Q: What does ML-DFT (r2SCAN) give for monoclinic BiPdSc3 [P21/m]?
A: The predicted band gap is 0.00 eV.